Estimates, from a fitted model

For each compound: ML-estimated Debye temperature [K]; ML-estimated average atomic volume [Å³]; ML-estimated formation enthalpy [eV/atom]; ML-estimated fusion temperature [K]; ML-estimated rigidity modulus [gigapascals]
TbCuBi (P6₃mc, No. 186): 230 23.1 -0.59 1600 41.5
YSSeBiO: 220 21.9 -1.81 1400 31.4
Ir0.95Ni0.05Se2: 230 19.36 -0.38 1500 42.1
La₂Si₄Ru₅: 370 17.15 -0.78 2000 79
Mn₃Ge₆.₄Y₀.₆: 410 15.88 -0.22 1200 66
Ce₂P₃Si₅: 400 20.5 -0.73 1600 52
FeBi: 200 20.6 0.14 1100 32.8
ordered Rb₀.₅Cs₀.₅SmSe₂: 200 32.5 -1.97 1600 21.8